Machine-learned estimates follow: all values approximate what the named method would give, and none is a calculation or measurement. Some random noise has been added.

When the vacancy-dopant cluster C2Sb2V in germanium is treated with ML-estimated HSE06, the total binding energy (neutral cluster relative to all its separate neutral parts, positive if bound) is 3.8 eV.
Note that the ML-estimated HSE06 neutral-interstitial binding energy for an extra Cl atom between lattice sites added to the As2V complex in silicon is about 3.6 eV.
We report the ML-estimated HSE06 total complex binding energy (summed formation energies of the neutral constituents minus that of the neutral cluster) for the P2V complex in silicon as 3.7 eV.
ML-estimated HSE06 puts the interstitial-to-cluster binding energy for an interstitial C atom added to a cluster of three Sn substituted next to a vacancy in germanium (remark: all defects neutral) at 4.3 eV.
Density functional theory with ML-estimated HSE06 puts the incremental binding energy (separate cluster and interstitial minus the combined complex, all neutral) for a vacancy decorated with two Be on adjacent substitutional sites in germanium with the Ta interstitial attached at 2.97 eV.
ML-estimated HSE06 puts the cluster binding energy (isolated neutral vacancy and dopants minus the neutral cluster) for a dopant-vacancy complex of composition B3MgV in germanium at about 1.24 eV.
For reference, the ML-estimated HSE06 neutral-pair binding energy for the Hf_i defect directly beside Cu at a site normally held by Si in SiGe, ordered as zinc blende (the real alloy is random) is 2.7 eV.
ML-estimated HSE06 puts the pair binding energy (neutral charge states, negative if unbound) for a pair of adjacent defects in germanium comprising a single Re atom replacing Ge and Y substituting for Ge at 1.81 eV.
At the ML-estimated HSE06 level, the pairing energy (isolated neutral defects minus neutral pair, positive if bound) for interstitial Cr next to one Mn atom in place of a host Si atom in Si is about 2.5 eV.
For the binding energy (neutral pair relative to its separate neutral parts, positive if bound) of the 1NN complex of Cd on a host lattice site with La occupying one Ge site in germanium, ML-estimated HSE06 yields 1.5 eV.
We report the ML-estimated HSE06 complex binding energy (sum of the two neutral formation energies minus that of the neutral pair) for Ge with Nb on a host lattice site sitting right next to substitutional In as 0.5 eV.
Modelling a vacant site bordered by one C and one Sb in substitutional positions in Ge (remark: all defects neutral) with ML-estimated HSE06, one finds that the total cluster binding energy is 1.9 eV.
The ML-estimated HSE06 data give the pair dissociation energy (energy needed to split the neutral pair into isolated neutral defects) for Ge (Fd-3m) with one Ti atom in an interstitial position sitting right next to Ta occupying one Ge site as 1.8 eV.
Note that the ML-estimated HSE06 defect-defect binding energy for the nearest-neighbour pair of Cd on the Si sublattice and an interstitial Pd atom in silicon (remark: all defects neutral) is 1.8 eV.
